# Predictions of a model fitted to DFT for real and hypothetical materials (not simulated directly)

Task: estimate the ML-HSE06 with spin–orbit coupling result for In0.0625Ga0.9375Sb/ZnTe on GaAs(110) (remark: this method failed a lab check).
Answer: ΔEv (In₀.₀₆₂₅Ga₀.₉₃₇₅Sb relative to ZnTe) 0.89 eV

Task: estimate the ML-HSE06 with spin–orbit coupling result for the Si/Si₀.₀₆₂₅Ge₀.₈₄₃₇₅Sn₀.₀₉₃₇₅ heterojunction on a (001) Si₀.₉₃₇₅Ge₀.₀₆₂₅ substrate (remark: this method failed a lab check).
Answer: ΔEv (Si relative to Si₀.₀₆₂₅Ge₀.₈₄₃₇₅Sn₀.₀₉₃₇₅) -1.17 eV

Task: estimate the ML-HSE06 with spin–orbit coupling result for the In₀.₃₇₅Al₀.₁₂₅Ga₀.₅P/AlAsP (P content 25%) heterojunction on a (001) GaAs substrate (remark: this method failed a lab check).
Answer: ΔEv (In₀.₃₇₅Al₀.₁₂₅Ga₀.₅P relative to AlAs₀.₇₅P₀.₂₅) 0.13 eV

Task: estimate the ML-HSE06 with spin–orbit coupling result for Hg0.6875Zn0.1875Cd0.125S0.1875Te0.8125/Cd0.8125Mg0.1875Te on CdTe(001) (remark: this method failed a lab check).
Answer: ΔEv (Hg₀.₆₈₇₅Zn₀.₁₈₇₅Cd₀.₁₂₅S₀.₁₈₇₅Te₀.₈₁₂₅ relative to Cd₀.₈₁₂₅Mg₀.₁₈₇₅Te) 0.42 eV